Cmc21 SrBi2Ta2O9(100) on R-3m TlBiS2(0001) by ML-r2SCAN+rVV10 with HSE06 band edges => ΔE_c (SrBi2Ta2O9 relative to TlBiS2) 0.1 eV
Ga4Si in #82 by ML-DFT (r2SCAN) => resistivity–mean free path product along the best axis 17 ×10⁻¹⁶ Ω m²
Sr2Al2Ga3 in #12 by ML-DFT (r2SCAN) => real part of the dielectric constant at a wavelength of 633 nm 1
Mn3Co in P4/mmm by ML-DFT (r2SCAN) => interband contribution to ε_2 at 0.75 eV 26